Neither calculated nor measured, every value below is a machine-learned model's estimate of what the named method would find. Some random noise has been added.

Property: complex binding energy for neutral pair from neutral constituents (positive means attraction); system: Bi on C's site next to interstitial Cu in C (Fd-3m); estimated DFT-HSE06 value: about 1.0 eV.
If estimated DFT-HSE06 is used for Sb replacing Hf neighboring interstitial N in ordered Hf0.5Zr0.5O2 (Pc, monoclinic, ordered arrangement of the alloy atoms), the resulting complex binding energy (neutral pair from neutral constituents, energy cost of separating the pair) is 3.81 eV.
The short answer is that the estimated DFT-HSE06 association energy for neutral pair from neutral constituents (positive if bound) for a pair made of an interstitial vanadium atom and an interstitial O atom in cubic boron arsenide is about 0.9 eV.
We report the estimated DFT-HSE06 binding energy (positive if they attract) (between neutral defects) for the Sc-Sc pair (Sc_i–Sc_Zn) in wurtzite ZnO as 0.2 eV.
Q: What is the estimated DFT-HSE06 Eb (> 0 is attractive) for neutral pair from neutral constituents for the (Pt_i–Ag_i) defect complex in cuprite (Cu2O)? A: 1.9 eV.
With exchange and correlation described by estimated DFT-HSE06, the binding energy Eb for neutral defects (positive if bound) for the Zn-W pair (Zn_i–W_La) in hexagonal La2O3 (P-3m1) is about 2.14 eV.
With exchange and correlation described by estimated DFT-HSE06, the binding energy (positive = bound) for neutral pair from neutral constituents for Ba_{Be}-Liᵢ in wurtzite BeO is about 0.8 eV.
